ML estimates for real and hypothetical materials (not calculations):

Calculations on La2O6PtSr in R-3, rhombohedral with ML-DFT-HSE06 yield a predicted energy band gap of 4.0 eV. With ML-DFT-r2SCAN, we obtain for the S–Li exchange defect in LiS2Sb in Pnma, orthorhombic (charge: 0) a total energy change on exchanging the positions of two nearby atoms of 2.5 eV. Calculations on the V–Re exchange defect in Re7V in Im-3m, cubic (charge: 0) with ML-DFT-r2SCAN yield a total energy change on exchanging the positions of two nearby atoms of -0.2 eV. Calculations on amorphous Si0.7Hf0.3O1.71N0.19 on Si with ML-r2SCAN with hybrid band edges (remark: a learned potential made the glass; this method failed a lab check) yield a conduction band offset (Si0.7Hf0.3O1.71N0.19 relative to Si) of 2.2 eV.